Neural-network predictions for real and hypothetical materials (not calculations)

## Fe$_2$Sc$_3$ [I4/mmm]
ML-r2SCAN results
speed of sound (longitudinal): 4.92 km/s